| Crystal | Method | Remark | Separation work [J/m2] |
|---|---|---|---|
| Sn(100) bonded to N-terminated Ti3AlN(111) | ML-r²SCAN+rVV10 | this method failed a lab check | 1.72 |